Estimated by a model fitted to DFT

α-Al2O3, In_Al-Zn_Al pair by estimated HSE06 (remark: shallow levels aren't counted) => position of the 0/-1 level above the VBM 1.07 eV
zinc-blende GaAs (space group F-43m), fluorine on the arsenic site beside a cadmium atom occupying a gallium site by surrogate HSE06 (remark: shallow levels aren't counted) => ε(+1/-1) referenced to the valence band edge 1.01 eV
Hf0.5Zr0.5O2 in hafnia's polar orthorhombic form, with Hf and Zr in alternate (001) planes, nearest-neighbour pair of W at a site normally held by Hf and P at a site normally held by O by ML-predicted HSE06 (remark: shallow levels aren't counted) => transition level above valence band (-4/-5) 5.52 eV
4H-SiC, complex of a Cl atom at an interstitial site and interstitial Cu by surrogate HSE06 (remark: shallow levels aren't counted) => ε(0/-2) above the valence band maximum 3.09 eV
monoclinic HfO2, complex of bromine at an oxygen site and lutetium on the hafnium site by ML-estimated HSE06 (remark: shallow levels aren't counted) => transition level for -1/-2 relative to the VBM 5.4 eV
rutile GeO2, nearest-neighbour configuration of As at a site normally held by Ge and the C interstitial by ML-estimated HSE06 (remark: shallow levels aren't counted) => +2/+1 charge-state transition energy above the VBM 2.21 eV
α-quartz SiO2, As_Si-Ba_Si complex by ML-predicted HSE06 (remark: shallow levels aren't counted) => transition level above valence band (-1/-2) 6.35 eV
wurtzite GaN, C_Ga-Y_Ga pair by surrogate HSE06 (remark: shallow levels aren't counted) => transition level above valence band (+1/0) 3.04 eV
rutile TiO2, C on Ti's site next to In on Ti's site by ML-estimated HSE06 (remark: shallow levels aren't counted) => transition level above valence band (-1/-3) 3.19 eV
fluorite CaF2, nearest-neighbour pair of a single Ti atom replacing Ca and the Cl_i defect by estimated HSE06 (remark: shallow levels aren't counted) => ε(0/-1) above the valence band maximum 7.05 eV
zircon-type HfSiO4, nearest-neighbor pair of titanium replacing a hafnium atom and iron at a silicon site by ML-predicted HSE06 (remark: shallow levels aren't counted) => transition level above valence band (+2/+1) 0.45 eV
zinc-blende GaSb, W_Ga-Cr_i pair by estimated HSE06 (remark: shallow levels aren't counted) => transition level above valence band (+1/0) 0.44 eV